Surrogate-model predictions

crystal; theory; remark; work of separation [J/m²]
orthorhombic InS (100) on sulvanite-type Cu3TaTe4 (100); ML-r2SCAN+rVV10; -; 0.37
hcp Os (0001) on trigonal GeO2 (10-10); ML-r2SCAN+rVV10; this method failed a lab check: work of separation; 3.48
monoclinic Nb2Se3 (10-1) on tetragonal BaSe3 (001); ML-r2SCAN+rVV10; this method failed a lab check: work of separation; 0.34
P63/mmc AuSn(0001) on Cmcm V2B3(111); ML-r2SCAN+rVV10; -; 2.48
cubic MgPd (110) on tetragonal NbPd3 (101); ML-r2SCAN+rVV10; -; 3.44
tetragonal Nb5Te4 (100) on TaN (10-11) (P-6m2); ML-r2SCAN+rVV10; -; 1.81
F-43m CuBr(100) on Fd-3m ZnGa2O4(100); ML-r2SCAN+rVV10; -; 1.15
cubic MgAu (110) on bcc V (110); ML-r2SCAN+rVV10; -; 3.01